| Formula | Method | Electron Schottky barrier [eV] |
|---|---|---|
| Pb(111) on KTaO3(110) (cubic perovskite structure) | ML-r2SCAN+rVV10 with HSE06 band edges | -0.48 |
| Ni(001) on a KMgF3(110) substrate | ML-r2SCAN+rVV10 with HSE06 band edges | 3.37 |
| Ti(0001) on TiO2(100) (rutile structure) | ML-r2SCAN+rVV10 with HSE06 band edges | 0.32 |
| Cd(0001) on NaTaO3(010) (orthorhombic perovskite structure) | ML-r2SCAN+rVV10 with HSE06 band edges | 0.46 |
| Cr(110) on a NaTaO3(010) substrate | ML-r2SCAN+rVV10 with HSE06 band edges | 0.13 |
| CuPd(110) on a LiCl(110) substrate | ML-r2SCAN+rVV10 with HSE06 band edges | 4.09 |
| Cr(110) on MgF2(110) (rutile structure) | ML-r2SCAN+rVV10 with HSE06 band edges | 2.76 |
| Ir(001) on a BAs(110) substrate | ML-r2SCAN+rVV10 with HSE06 band edges | 1.56 |
| Pb(111) on LiTaO3(10−10) (lithium niobate structure) | ML-r2SCAN+rVV10 with HSE06 band edges | 1.11 |
| Cu(001) on a Ca-ended CaZrO3(010) substrate | ML-r2SCAN+rVV10 with HSE06 band edges | 1.98 |
| K(110) on Al2SiO5(101) (andalusite structure) | ML-r2SCAN+rVV10 with HSE06 band edges | 1.44 |
| Ni(111) on a KTaO3(110) substrate | ML-r2SCAN+rVV10 with HSE06 band edges | -0.20 |
| Bi(0001) on a LaPO4(010) substrate | ML-r2SCAN+rVV10 with HSE06 band edges | 3.68 |
| CuAu(101) on ZnO(10−10) (wurtzite structure) | ML-r2SCAN+rVV10 with HSE06 band edges | 0.45 |
| Cu(111) on a ThO2(110) substrate | ML-r2SCAN+rVV10 with HSE06 band edges | 3.35 |
| Ir(001) on a Sr-ended SrHfO3(010) substrate | ML-r2SCAN+rVV10 with HSE06 band edges | 2.62 |
| Cd(0001) on a LaInO3(010) substrate | ML-r2SCAN+rVV10 with HSE06 band edges | 1.60 |
| Ga(010) on a LaAlO3(11−20) substrate | ML-r2SCAN+rVV10 with HSE06 band edges | 1.45 |
| Cu(001) on a Sr-ended SrSnO3(010) substrate | ML-r2SCAN+rVV10 with HSE06 band edges | 0.47 |
| Re(0001) on an Y2Si2O7(111) substrate | ML-r2SCAN+rVV10 with HSE06 band edges | 2.35 |
| CuPd(110) on MgSiN2(100) (β-NaFeO2 structure) | ML-r2SCAN+rVV10 with HSE06 band edges | 3.55 |
| Cd(0001) on a B2O3(01−11) substrate | ML-r2SCAN+rVV10 with HSE06 band edges | 2.60 |
| Ni(001) on ZrO2-ended BaZrO3(001) (cubic perovskite structure) | ML-r2SCAN+rVV10 with HSE06 band edges | 1.73 |
| Re(0001) on a LaGaO3(010) substrate | ML-r2SCAN+rVV10 with HSE06 band edges | 2.51 |